Task: estimate the ML-r2SCAN meta-GGA result for orthorhombic Y12Rh5Zn (No. 71).
Answer: mean atomic volume 25.3 A^3/atom

Task: estimate the ML-r2SCAN meta-GGA result for orthorhombic Sc3Rh3Ge2As (No. 34).
Answer: mean atomic volume 16.4 A^3/atom

Q: What does ML-r2SCAN+rVV10 give for triclinic Ta7(ReO4)6 (No. 2)?
A: The mean atomic volume is 11.6 A^3/atom.

Q: What does ML-r2SCAN meta-GGA give for tetragonal Y2Mn4Ge3Si (No. 115)?
A: The mean atomic volume is 17.5 A^3/atom.

Task: estimate the ML-r2SCAN+U result for NaMn2FeO4 (Pmn21).
Answer: mean atomic volume 13.2 A^3/atom

Q: What does ML-r2SCAN meta-GGA give for trigonal Ta3Ti2C4 (No. 164)?
A: The mean atomic volume is 11.6 A^3/atom.

Q: What does ML-r2SCAN meta-GGA give for tetragonal CaOFeP2 (No. 119)?
A: The mean atomic volume is 15.3 A^3/atom.

Q: What does ML-r2SCAN meta-GGA give for monoclinic ZnO2 (No. 14)?
A: The mean atomic volume is 9.84 A^3/atom.